Neural-network predictions for possibly hypothetical materials (not calculations)

* interface between MoSb and a-Al2O3: ML-r²SCAN (remark: a learned potential made the glass) work of separation W_sep without relaxation 0.25 J m-2
* MnZrPb2O6 (I4mm): ML-HSE predicted energy band gap 2.52 eV
* Os2Si (Fm-3m): ML-r²SCAN G 79 GPa
* non-crystalline HfO2-ZrO2-GeO2 (molar ratio 64:29:7): ML-r2SCAN+rVV10 (remark: a learned potential made the glass) energy of formation from the elements -3.58 eV per atom
* RaNi2F6 (R3m), (0001) surface: ML-r2SCAN+U ionisation energy 6.13 eV
* AgY3OSe4 (P1), neutral Ag vacancy, Ag-rich: ML-r2SCAN+rVV10 E_form 0.57 eV
* Cr2SmSi2(001) slab (I4/mmm): ML-r²SCAN surface energy per unit area 1.82 J m-2
* bilayer SrBiSe3: ML-r2SCAN+rVV10 (remark: this method failed a lab check) work of separation 0.346 J m-2
* Lu2Ti2O7(100)/ScAs(100) heterostructure: ML-r2SCAN+rVV10 with HSE06 band edges band offset VBM(Lu2Ti2O7) − VBM(ScAs) -3.27 eV
* interface of In0.1875Ga0.8125P0.625Sb0.375 with Al0.3125Ga0.6875As (substrate: In0.3125Ga0.6875As(110)): ML-HSE06+SOC (remark: this method failed a lab check) band offset CBM(Al0.3125Ga0.6875As) − CBM(In0.1875Ga0.8125P0.625Sb0.375) -0.17 eV
* β-gallia-type Ga2O3(100)–RuAl(110) interface: ML-r2SCAN+rVV10 (remark: this method failed a lab check) work of separation 1.05 J m-2
* PaIr3(110) grown on TiO2(112) (I41/amd): ML-r2SCAN+rVV10 (remark: this method failed a lab check) work of separation 1.86 J m-2
* monoclinic BiVO4(010)/PbSe(110) heterostructure: ML-r2SCAN+rVV10 with HSE06 band edges band offset VBM(BiVO4) − VBM(PbSe) -2.74 eV
* AuTi(001) slab (P4/nmm): ML-RPBE ΔE_H2O* (RPBE) -0.01 eV
* GeSiS4 (I-4), sulfur on the germanium site: ML-HSE (remark: further charges may be stable) (0/-) acceptor level above the valence band 2.32 eV
* IrGe on CdSe(0001): ML-r²SCAN interfacial energy per unit area (γ_int) 1.04 J m-2